Estimates from a network trained on simulations for real and hypothetical materials (not calculations):

trigonal Ni9Mg2Ge7 (P-3m1)
functional: ML-r²SCAN
phonon-limited resistivity at 300 K: 24 μΩ cm